Formula, Symmetry, Theory, Spectral extent of optical hyperbolicity [eV]
Sr2AgGa4Al3, P-4m2, ML-r²SCAN, 0.00
Mn2ZnAl, I4/mmm, ML-r²SCAN, 0.00
Te2Zn3Al4, Fmmm, ML-r²SCAN, 0.00
PdTi2Se2S4, C2/m, ML-r2SCAN+rVV10, 0.10